Calculated results with some random noise added

* ferroelectric orthorhombic HfO2, complex of a Si_Hf substitution and a Ta_Hf substitution: approximate HSE06 (remark: the host may rearrange around Si_Hf–Ta_Hf(+3)) pair binding energy at total charge +3 0.55 eV
* 4H-SiC, B on Si's site next to Ga on Si's site: approximate HSE06 binding energy associated with B_Si(0) + Ga_Si(-1) → B_Si–Ga_Si(-1) 0.24 eV
* silicon, P-on-Si substitution paired with B substituting for Si at nearest-neighbour distance: approximate HSE06 binding energy (positive if they attract) (B_Si(-1) + P_Si(+1) → B_Si–P_Si(0)) 0.41 eV